Estimated by a model fitted to DFT

monoclinic HfO2, Cu_i-F_i pair | ML-estimated HSE06 (remark: shallow levels aren't counted) | 0/-2 charge-state transition energy above the VBM: 5.06 eV